Estimates, from a fitted model

compound | ML-estimated mean atomic volume [Å³]
LiNb3Pr4O12 | 12.81
Sr2K2Te3O9 | 18.58
AlNa3As2 (space group P2_1/c) | 24.2
KCeGeSe4 | 29.4
HgMnKNO4 | 15.79
V2CaCs2O7 | 18.46
Ta4GeTe4 | 25.9
SrReSb2TeO5 | 17.44
In8O17 | 11.95
As0.2P0.8OCl3 (space group Pna2_1) | 24.9
Pd2Sr3 | 31.4
C6H4I5Re2S4 (space group R-3) | 22.0
TlYb2CsGe2 | 29.3
W0.97F0.03 | 15.65
ErPS3.6Se0.4 | 22.8
K2SeW3O12 | 14.81
AuBr4Na | 30.3
Se2BiH9C2Cl3N2 | 14.50
TlGaGe2O6 | 14.03
Ca2Ba3BO6 | 16.33
Te2RuI2 | 31.1
CuGd2CaO5 | 13.05
PbCo5B2O10 | 10.59
As2H18C6BrN | 10.71
Al2CuRbF9 | 12.72
ScSBrO3 | 18.04
TbLa3Sb3 | 31.0
Rb2PtCl2F4 | 20.6
Al23K4 | 22.0
TcRb2Br6 | 32.3
YbTiNbO6 | 11.75
CuH6N3S3Cl | 12.60